None of the values below was calculated or measured; each is a machine-learned estimate of what the named method would yield. Some random noise has been added.

The estimated r²SCAN work of separation for Ag(001) on rock salt-structured TaN(110) with a sheet density of 1.1e15 B atoms per cm² where the two meet (remark: not checked against measurements) is 1.7 J m⁻².
The estimated r²SCAN+rVV10 functional places the film-substrate work of separation (including relaxation, with the impurity remaining on the surface where it is more stable) for an interface holding Cl at a coverage of 0.60 ML between Au(111) and RhSi(001) (remark: this method has passed no lab check, and failed one on pairs that react) at 0.51 J m⁻².
For a system consisting of a film of Ru(0001) on Pd-terminated PdCoO₂(0001) with O at a dose of 4.2e14 cm^-2 at the interface (remark: not checked against measurements), the estimated r²SCAN work of separation is 2.9 J m⁻².
In the case of the Au(001)/C-terminated WC(0001) boundary decorated with O at an areal density of 6.8 nm^-2 (remark: this method has passed no lab check, and failed one on pairs that react), the interfacial work of separation from estimated r²SCAN+rVV10 is 0.9 J m⁻².
In the estimated r²SCAN description of the Sb(0001)/Mo-terminated SrMoO₃(001) junction incorporating O at a dose of 7.2e14 cm^-2 (remark: not checked against measurements), the work of separation after relaxation is 0.3 J m⁻².
For Bi(0001) in contact with MgO(001) across an interface containing an amount of O equivalent to 1/2 ML (remark: not checked against measurements), we find the estimated r²SCAN film-substrate work of separation (including relaxation, with the impurity remaining on the surface where it is more stable) to be 0.5 J m⁻².
The estimated r²SCAN+rVV10 work of adhesion (energy per area to part the interface into relaxed surfaces, leaving the impurity where the energy is lower) for an interface holding Zr at a coverage of 0.92 ML between Nb(110) and N-terminated Ta₂N(1̄21̄1) (remark: this method has passed no lab check, and failed one on pairs that react) is 3.7 J m⁻².
Within estimated r²SCAN+rVV10, the work of separation for a layer of Au(111) on a substrate of WO₃(001) with F at 0.60 monolayer coverage sandwiched between them (remark: this method failed a lab check: a work of adhesion's change between two substrates) comes to about 0.8 J m⁻².
For a film of TiAl(101) on Ti-terminated Ti₅Si₃(101̄1) with S at 0.44 monolayer coverage at the interface (remark: this method has passed no lab check, and failed one on pairs that react), estimated r²SCAN+rVV10 gives the work of separation (relaxed, with the impurity staying on whichever surface gives the lower energy) as about 1.9 J m⁻².
